Note: every value here is a machine-learned estimate of the named method's result; none was calculated or measured. Some random noise has been added.

We consider an interstitial S atom at the buried interface of Yb3Ge5-covered Ge(111) (remark: an idealized interface), for which the surrogate r2SCAN segregation energy (negative when the best interface site is more stable than a site inside the semiconductor) is about -4.4 eV.
If you need the defect binding energy (pair and separate parts all uncharged, positive means bound) for ZnSe (F-43m) containing N occupying one Se site and a single Ti interstitial as nearest neighbours, surrogate HSE06 gives 3.65 eV.
For the nearest-neighbour pair of a single Zr interstitial and Sc at a site normally held by Si in SiGe (F-43m), the neutral-state binding energy at the surrogate HSE06 level of theory is about 2.1 eV.
The surrogate r2SCAN functional places the segregation energy per dopant atom for a single B interstitial at the interface of Si(110) with an overlayer of PtSn4 (remark: an idealized interface) at -3.5 eV.
As for a pair of adjacent defects in germanium comprising substitutional Se and the Ta_Ge substitutional defect, the binding energy (cost of moving the two defects far apart, all species neutral) with surrogate HSE06 comes out at 1.3 eV.
With surrogate HSE06, the sequential binding energy (energy with which the preformed neutral cluster holds one further neutral interstitial) for the complex formed when the Cr_i defect joins a vacancy whose nearest neighbours include one P in silicon is 2.99 eV.
In this work, the association energy (energy released on pairing, with all species neutral) for the O monovacancy and one Na atom in an interstitial position in adjacent positions in the anatase TiO2 lattice at the surrogate HSE06 level is about 0.8 eV.
In the surrogate HSE06 description of the Cr_i defect in the first coordination shell of Cu substituting for Si in SiGe (F-43m), the neutral-state binding energy is 2.0 eV.
